Machine-learning estimates, not calculations

[ML-predicted HSE06] HfO2 [Pca21], interstitial F next to interstitial vanadium (V, which isn't a vacancy): binding energy Eb ((Fᵢ-vanadiumᵢ)⁺² from Fᵢ⁻¹ + vanadiumᵢ⁺³, positive = bound) = 0.85 eV
[ML-predicted HSE06] cubic BAs [F-43m], Al on B's site next to C on As's site: binding energy Eb ((Al_B-C_As)⁻¹ from Al_B⁰ + C_As⁻¹, positive = bound) = 0.59 eV
[surrogate HSE06] low quartz (silicon(IV) oxide), Te–Ge defect pair (Te_O–Ge_Si) (remark: shallow levels aren't counted): (+1/0) level relative to the valence band maximum = 1.96 eV
[ML-predicted HSE06] zirconium(IV) oxide [P2₁/c], As hopping between interstitial positions, monoclinic, +3 charge state: migration barrier = 3.04 eV
[ML-estimated r²SCAN] carborundum [P6₃mc], diffusion of the Hf_Si-V_Si complex, 4H, -2 charge state: migration barrier = 3.56 eV
[estimated HSE06] wurtzite BeO [P63mc], B on Be's site next to P on Be's site: binding energy Eb (EF at the VBM, positive = bound) = -2.06 eV
[estimated HSE06] theta-aluminum(III) oxide, H–Be defect pair (Hᵢ–Be_Al): binding energy Eb ((Be_Al-Hᵢ)⁺¹ from Be_Al⁰ + Hᵢ⁺¹, positive = bound) = 0.4 eV
[ML-estimated HSE06] h-boron nitride [P6₃/mmc], vacancy–Sr defect pair (V_B–Sr_B) (remark: shallow levels aren't counted): (−1/−2) level's depth below the conduction band minimum = 1.53 eV
[ML-HSE06] β-gallium sesquioxide [C2/m], Re–Nb defect pair (Re_Ga–Nb_Ga): binding energy Eb (EF at midgap, positive = bound) = -0.99 eV
[ML-HSE06] cubic diamond (carbon), Pd–N defect pair (Pd_C–N_C) (remark: shallow levels aren't counted): (+1/0) level relative to the valence band maximum = 1.63 eV
[estimated HSE06] wurtzite gallium mononitride, Se–F defect pair (Se_N–F_N): binding energy Eb ((F_N-Se_N)⁺¹ from F_N⁰ + Se_N⁺¹, positive = bound) = 0.71 eV
[estimated HSE06] diamond cubic Si [Fd-3m], As on Si's site next to interstitial Li: binding energy Eb (neutral defects, positive = bound) = 0.04 eV
[surrogate HSE06] HfSiO4 [I41/amd], Te migration by the vacancy mechanism, zircon-type, on O's site, paired with a vacancy of O, charge +2: migration barrier = 3.45 eV
[estimated HSE06] wurtzite AlN [P63mc], B on Al's site next to La on Al's site (remark: shallow levels aren't counted): (+1/0) level relative to the valence band maximum = 0.93 eV
[ML-estimated HSE06] rutile germanium(IV) oxide, Na–Sc defect pair (Naᵢ–Sc_Ge): binding energy Eb (EF at the VBM, positive = bound) = 0.21 eV
[ML-r²SCAN] zinc telluride [F4̄3m], diffusion of the Zr_Zn-V_Zn complex, zinc-blende, neutral: migration barrier = 1.47 eV
[ML-HSE06] bixbyite In2O3 [Ia-3], Ca on In's site next to Mn on In's site (remark: shallow levels aren't counted): (+1/0) level relative to the valence band maximum = 0.92 eV
[estimated r²SCAN] CdTe [F-43m], W migration by the interstitial mechanism, zinc-blende, charge +2: migration barrier = 0.91 eV